Calculated results with some random noise added

formula  symmetry  case  theory  remark  result
monoclinic ZrO2  -  yttrium in place of one zirconium atom beside a carbon atom occupying an oxygen site  approximate HSE06  -  binding energy (positive if they attract) (C_O(+1) + Y_Zr(-1) → C_O–Y_Zr(0)) 0.38 eV
Ga2O3  C2/m  Ar on interstitial sites carrying total charge 0, β-phase  approximate r2SCAN  -  kinetic barrier to long-range diffusion (along [0 1 0]) 0.48 eV
cubic Y2O3  Ia-3  first-neighbour pair formed by Si at a site normally held by Y and the Al_Y substitutional defect  approximate HSE06  some electrons of Al_Y–Si_Y(-2) may be the host's own  ε(-1/-2) − E_V 5.51 eV
3C-SiC  -  C in place of one Si atom paired with O on the C site  approximate HSE06  -  binding energy associated with C_Si(0) + O_C(+1) → C_Si–O_C(+1) 2.49 eV
monoclinic HfO2  -  substitutional S on the O sublattice diffusing with a O vacancy [+2]  approximate r2SCAN  -  activation energy for migration (within the (1 0 0) plane) 2.23 eV
HfZrO4  Pc  N occupying one O site directly beside the Y_Zr substitutional defect, an ordered alloy  approximate HSE06  -  pair binding energy at total charge +2 0.54 eV
wurtzite AlN  -  Y on Al's site next to interstitial N  approximate HSE06  -  association energy for Y_Al(0) + N_i(-1) → Y_Al–N_i(-1) 0.53 eV
alpha-Al2O3  -  Y_Al-V_O complex  approximate HSE06  -  transition level for +1/0 relative to the VBM 4.44 eV
low quartz (SiO2)  -  Hf replacing a Si atom paired with P substituting for Si  approximate HSE06  -  binding energy (positive if they attract) (Fermi level at the valence band's top) 0.22 eV
wurtzite GaN  -  C_N-Fe_Ga pair  approximate HSE06  -  binding energy (Fermi level at mid-gap) -0.06 eV
AlAs  F-43m  vacancy-mediated P diffusion, zinc-blende, on As's site, paired with a vacancy of As, charge +1  approximate r2SCAN  The lowest form's or the saddle's largest moves, in the smaller cell and then in HSE06, add up to over 0.8 Å, so HSE06's value is less sure  activation energy for migration (in all three dimensions) 2.21 eV
hexagonal BN  -  Be on B's site next to Be on B's site  approximate HSE06  -  transition level above valence band (0/-1) 0.87 eV
CaF2  Fm-3m  He on interstitial sites carrying total charge 0, fluorite-type  approximate r2SCAN  -  rate-limiting migration barrier (in all three dimensions) 1.24 eV
zinc-blende BAs  -  As on B's site next to As on B's site  approximate HSE06  at or just beyond a band edge in HSE06  transition level above valence band (0/-1) 1.89 eV
C  -  Ge(i) [+2], diamond-cubic  approximate r2SCAN  -  migration enthalpy (in all three dimensions) 5.08 eV
InGaAs2  P-4m2  Zn migration by the interstitial mechanism, ordered zinc-blende, charge +2  approximate r2SCAN  -  kinetic barrier to long-range diffusion (within the (0 0 1) plane) 0.97 eV